Approximate values from a learned model (not simulated directly).

Formula & Symmetry & System & Theory & Remark & Result \\
\hline
arsenic trioxide & P2$_1$/c, no. 14 & substitutional Cl impurity at the O site & an ML model of the study of a defect (r2SCAN+rVV10, against HSE06's band edges) & further charges may be stable & mid-gap defect formation energy in the most favourable chemical-potential limit 1.6 eV \\
BrCl$_{16}$Cs$_9$Hg$_3$Mg & Pnma, no. 62 & - & ML-hybrid DFT (HSE06) & - & predicted bandgap 4.0 eV \\
In(101) bonded to Si$_2$N$_2$O(110) & - & - & ML-r2SCAN+rVV10 with HSE06 band edges & - & Schottky barrier Φ$_n$ 4.1 eV \\
amorphous B58Zn37Sn5 oxide & - & - & ML-r2SCAN+rVV10 & a learned potential made the glass & density 3.7 g/cm3 \\